The numbers that follow are not calculations or measurements: all are machine-learned estimates of what the specified method would give. Some random noise has been added.

[surrogate r2SCAN] The relaxed film-substrate work of separation for Si-ended 312 MAX-type Ti3SiC2(0001) coated with W(110), with N at a dose of 2.5e14 cm^-2 at the boundary (remark: not checked against measurements) is about 3.67 J/m².
If surrogate r2SCAN is used for the C_i defect at the interface between TiRu (relaxed from COD 1537946) and Si(001) (remark: an idealized interface), the resulting segregation energy is -2.1 eV.
Based on surrogate r2SCAN, the best-site segregation energy (interface minus semiconductor interior) for Mo3Ge (A15) on Si(001) with a substitutional P atom at the interface (remark: an idealized interface) is estimated at -1.3 eV.
Method: surrogate r2SCAN; property: interfacial segregation energy; structure: C occupying one Si site at an interface site in the Nb6C5/Si(111) stack (remark: an idealized interface); value: -1.5 eV.
Going by surrogate r2SCAN+rVV10, the relaxed adhesion energy (work per area to split the interface, minimized over which surface keeps the impurity) for a layer of Fe(110) on a substrate of TiN(001) (rock salt structure) with 3.7 atoms of F per square nanometre sandwiched between them (remark: this method has passed no lab check, and failed one on pairs that react) should be 0.90 J/m².
The segregation energy (minimum dopant energy over interface sites minus its energy within the semiconductor) for the W interstitial at the interface that SiGe(001) forms with Ti2In5 (relaxed from COD 7222709) (remark: an idealized interface), according to surrogate r2SCAN, is about -1.79 eV.
For a single Zr atom replacing In directly beside a single Ga vacancy in In0.5Ga0.5As, with In and Ga in alternate (001) planes (the real alloy is mostly random), the association energy (energy released on pairing, with all species neutral) at the surrogate HSE06 level of theory is 0.8 eV.
